# Predictions of a model fitted to DFT for materials that may not exist (not first-principles results)

When Na3La4VSe10 (space group P2) (at 300 K) is calculated with ML-r2SCAN+rVV10, the heat-capacity-weighted anharmonic linewidth (% of frequency) is 3.71.

When Ca8N4S (space group F-43m) (absolute temperature 300 K) is calculated with ML-DFT (r2SCAN), the heat-capacity-weighted anharmonic linewidth (% of frequency) is 2.82.

We ran ML-r2SCAN+U on MgO2 (space group C2/c) (absolute temperature 300 K) and found that its heat-capacity-weighted anharmonic linewidth (% of frequency) is 0.78.

We ran ML-DFT (r2SCAN) on SrAg2Ta4O12 (space group P4/nbm) (at 300 K) and found that its heat-capacity-weighted anharmonic linewidth (% of frequency) is 4.84.

When Be2B2O5 (space group P2_1/c) (absolute temperature 300 K) is calculated with ML-DFT (r2SCAN), the heat-capacity-weighted anharmonic linewidth (% of frequency) is 0.50.

When Sn7Zn8ZrNa16S28O4 (space group P2_1/c) (absolute temperature 300 K) is calculated with ML-DFT (r2SCAN), the heat-capacity-weighted anharmonic linewidth (% of frequency) is 5.27.

When ZrMg2O4 (space group Imma) (absolute temperature 300 K) is calculated with ML-DFT (r2SCAN), the heat-capacity-weighted anharmonic linewidth (% of frequency) is 1.62.

When Gd5Y3O12 (space group I212121) (at 300 K) is calculated with ML-DFT (r2SCAN), the heat-capacity-weighted anharmonic linewidth (% of frequency) is 1.49.

We ran ML-DFT (r2SCAN) on Cu7Rb14SiTe7P (space group Cmcm) (absolute temperature 300 K) and found that its heat-capacity-weighted anharmonic linewidth (% of frequency) is 4.96.

When CdN2 (space group P-31m) (absolute temperature 300 K) is calculated with ML-DFT (r2SCAN), the heat-capacity-weighted anharmonic linewidth (% of frequency) is 4.43.

We ran ML-r2SCAN+U on ScCoTeO6 (space group P312) (absolute temperature 300 K) and found that its heat-capacity-weighted anharmonic linewidth (% of frequency) is 0.78.

We ran ML-r2SCAN+U on LiO2 (space group P2_1/c) (absolute temperature 300 K) and found that its heat-capacity-weighted anharmonic linewidth (% of frequency) is 6.57.

We ran ML-DFT (r2SCAN) on C18H12N6O4Zn (space group C2) (at 300 K) and found that its heat-capacity-weighted anharmonic linewidth (% of frequency) is 4.66.

When SrNb2O6 (space group C2221) (at 300 K) is calculated with ML-DFT (r2SCAN), the heat-capacity-weighted anharmonic linewidth (% of frequency) is 3.33.

We ran ML-DFT (r2SCAN) on Pb2CuAsS4 (space group P2_1) (absolute temperature 300 K) and found that its heat-capacity-weighted anharmonic linewidth (% of frequency) is 6.26.

When AlGaBaS4 (space group P4/nbm) (absolute temperature 300 K) is calculated with ML-r2SCAN+rVV10, the heat-capacity-weighted anharmonic linewidth (% of frequency) is 1.52.

When Cu3TiLi4Sr4O8 (space group P2) (absolute temperature 300 K) is calculated with ML-r2SCAN+rVV10, the heat-capacity-weighted anharmonic linewidth (% of frequency) is 3.85.

When FeP2 (space group Fm-3m) (at 300 K) is calculated with ML-DFT (r2SCAN), the heat-capacity-weighted anharmonic linewidth (% of frequency) is 0.24.

When TiMnBi2O6 (space group Fm-3m) (absolute temperature 300 K) is calculated with ML-r2SCAN+U, the heat-capacity-weighted anharmonic linewidth (% of frequency) is 7.90.

When LaBi2O4Cl (space group P4/mmm) (at 300 K) is calculated with ML-DFT (r2SCAN), the heat-capacity-weighted anharmonic linewidth (% of frequency) is 3.49.

When NbCuBO5 (space group P21/c) (at 300 K) is calculated with ML-DFT (r2SCAN), the heat-capacity-weighted anharmonic linewidth (% of frequency) is 1.55.

When CuAlO(SbO4) (space group P-3) (at 300 K) is calculated with ML-r2SCAN+U, the heat-capacity-weighted anharmonic linewidth (% of frequency) is 1.30.

When Zn2Ca2O2SeS (space group P3m1) (absolute temperature 300 K) is calculated with ML-DFT (r2SCAN), the heat-capacity-weighted anharmonic linewidth (% of frequency) is 1.84.

We ran ML-DFT (r2SCAN) on La4HgSi3O13 (space group P63) (at 300 K) and found that its heat-capacity-weighted anharmonic linewidth (% of frequency) is 3.68.